AlF₃ (011̄5) (space group R3̄c, rhombohedral) by ML-r2SCAN meta-GGA -> ionization potential 9.97 eV